* ZrTa2C (space group C2221): ML-PBEsol+SOC electron-phonon resistivity at 300 K 44.9 uOhm cm
* amorphous SiO₂/HfO₂ gate stack with 75% Sc–25% Ta oxide dipole layer: ML-r2SCAN (remark: a learned potential made the glass; this method failed a lab check; the HfO2 is largely crystalline) V_t shift -0.100 V
* tungsten diboride/CdZnTe₂(110): ML-r2SCAN interfacial energy 1.83 J/m2
* Ti host with B solute at T = 850 K: ML-r2SCAN grain boundary segregation free energy -0.33 eV